compound	space group	case	method	remark	(0/-1) CTL below the CBM [eV]
zirconium dioxide (ZrO2)	R3m	vanadium replacing zirconium	ML-r²SCAN+rVV10 with HSE06 band edges	further charges may be stable	2.6